# Predictions of a model fitted to DFT for real and hypothetical materials (not first-principles results)

[ML-r²SCAN] Fe2S3 (P21/m): incompressibility = 29 GPa
[ML-r2SCAN+rVV10 with HSE06 band edges] Cu2GeSe3(010) [Cc]/Ge(100) [Fd-3m] interface: valence band offset ΔEv (positive if lower in the substrate) = -0.4 eV
[ML-r²SCAN] melt-quenched amorphous ScO1.186N0.209 (remark: a learned potential made the glass): predicted energy gap including band tails = 3.1 eV
[ML-r²SCAN] tetragonal Ti2MnRh3(104) surface (P4/mmm): E_surf = 2.0 J/m^2
[ML-r2SCAN+rVV10] tetragonal CaAg2GeS4 (I-42m), neutral Ge vacancy, Ge-rich: E_form = 3.8 eV
[ML-r2SCAN+rVV10 with HSE06 band edges] F-43m BP(110) on P63mc InN(10-10): valence band offset ΔEv (positive if lower in the substrate) = 0.7 eV
[ML-r²SCAN] melt-quenched amorphous Ge30S33Te26Se11 (remark: a learned potential made the glass): dielectric constant κ (static) = 11
[ML-RPBE] orthorhombic Y5Si6(010) surface (Cmmm): ΔE_H (RPBE) = -0.3 eV
[an ML model of a learned potential] melt-quenched amorphous Si0.63La0.29Ti0.08O1.087N0.512: ρ = 4.0 g/cm³
[ML-HSE] trigonal Fr2GeF6 (P-3m1), S-on-F substitution (remark: further charges may be stable): donor level (+/0) above Ev = 3.4 eV
[ML-r2SCAN+rVV10] Re(0001)/Si2N2O(010) interface (remark: this method failed a lab check): ideal work of separation = 2.5 J/m^2
[ML-r²SCAN] trigonal CrCo6Ir2 (P-31m): predicted E_gap = 0.0 eV
[ML-r2SCAN+rVV10] hexagonal SrPtAs(11-24) surface (P63/mmc): E_vac − EF = 3.7 eV
[ML-r²SCAN] La3Ge5 (Fdd2): incompressibility = 67 GPa
[ML-r2SCAN+rVV10] Ni(001)/YPO4(100) interface (remark: this method failed a lab check): ideal work of separation = 1.0 J/m^2
[ML-r²SCAN] orthorhombic LiSmO2 (Pnma): shear modulus = 59 GPa